formula	space group	case	functional	result
TlFeCO6Se	R-3	300 K	ML-r2SCAN+U	isotopically pure lattice thermal conductivity 1.38 W m⁻¹ K⁻¹
AlBa3Sb3	Cmce	temperature: 300	ML-r²SCAN	mean κ_lat at room temperature with no phonon–isotope scattering (r2SCAN phonon BTE) 1.02 W m⁻¹ K⁻¹